{"formula": "strontium calcium germanide SrCa4Ge3", "sg": "P4/mmm, #123", "xc": "ML-r²SCAN", "interband ε_2 at 1.5 eV": 7}
{"formula": "hafnium nickel germanide HfNi2Ge2", "sg": "I4/mmm, #139", "xc": "ML-r²SCAN", "interband ε_2 at 1.5 eV": 15}
{"formula": "Ca4Ni5Cu2", "sg": "P2/m", "xc": "ML-r²SCAN", "interband ε_2 at 1.5 eV": 20}
{"formula": "intermetallic Sr3Mg2Al9", "sg": "Immm, #71", "xc": "ML-r²SCAN", "interband ε_2 at 1.5 eV": 28}
{"formula": "Ag4Bi3GeTe8", "sg": "R-3m, #166", "xc": "ML-r2SCAN+rVV10", "interband ε_2 at 1.5 eV": 29}
{"formula": "RhCuAgZn", "sg": "P2/c", "xc": "ML-r²SCAN", "interband ε_2 at 1.5 eV": 23}
{"formula": "Dy3ScTe4", "sg": "Cmmm", "xc": "ML-r2SCAN+rVV10", "interband ε_2 at 1.5 eV": 3.1}
{"formula": "intermetallic CaLaMgZn", "sg": "F-43m, #216", "xc": "ML-r²SCAN", "interband ε_2 at 1.5 eV": 20}
{"formula": "TaIrCu2", "sg": "I-4m2", "xc": "ML-r²SCAN", "interband ε_2 at 1.5 eV": 27}
{"formula": "Ti2Be2Ga", "sg": "Cmmm", "xc": "ML-r²SCAN", "interband ε_2 at 1.5 eV": 25}
{"formula": "Sc3Mn3PdAu2", "sg": "P222", "xc": "ML-r²SCAN", "interband ε_2 at 1.5 eV": 23}
{"formula": "Sr3Ga6Cu3Ni9Sn4", "sg": "Pmm2, #25", "xc": "ML-r²SCAN", "interband ε_2 at 1.5 eV": 19}